ML estimates for real and hypothetical materials (not first-principles results).

* RhAl3As3 [R3m]: ML-DFT-r2SCAN formation energy per atom -0.49 eV/atom
* HfH2O [R3m]: ML-DFT-r2SCAN (remark: without LO-TO splitting) ω_max(Γ) 1682 cm-1
* tetragonal GeO2 (110)/ZnSe (100): ML-r2SCAN+rVV10 with HSE06 band edges hole barrier from GeO2 into ZnSe -2.91 eV
* LaZn (110)/InBi (001): ML-r2SCAN+rVV10 (remark: this method failed a lab check) work of separation per unit area 1.45 J/m2
* (01-18)-oriented MgZr3C2N2 surface [R-3m]: ML-DFT-r2SCAN energy of adsorption of CO (r²SCAN meta-GGA) -1.54 eV
* Sc4Co2PbGe [P4/mmm]: ML-DFT-r2SCAN G 48.2 GPa
* SrCdS2 [P63mc], neutral V_S defect, S-rich: ML-r2SCAN+rVV10 ΔEf 3.08 eV
* cubic HfV2O7 [Pa-3], Ni_V defect, in the growth that favours it most: ML-r2SCAN with HSE06 band edges (remark: further charges may be stable) E_form (EF at midgap) 3.97 eV